Machine-learning estimates, not calculations

Calculations on PbF$_2$(111) [Fm$\bar{3}$m]/MnS(100) [Fm$\bar{3}$m] with estimated r²SCAN+rVV10 yield a work of separation of 0.9 J/m².
Calculations on Hf(0001) [P6$_3$/mmc]/ZnSe(110) [F$\bar{4}$3m] with estimated r²SCAN+rVV10 (remark: this method failed a lab check: work of separation) yield a work of separation of 2.3 J/m².
Calculations on CaF$_2$(110) [Fm$\bar{3}$m]/LaSeF(10$\bar{1}$0) [P6$_3$/mmc] with estimated r²SCAN+rVV10 yield a work of separation of 0.7 J/m².
With estimated r²SCAN+rVV10, we obtain for Zr$_2$InN(10$\bar{1}$0) [P6$_3$/mmc]/ZrS$_2$(0001) [P$\bar{3}$m1] (remark: this method failed a lab check: work of separation) a work of separation of 1.3 J/m².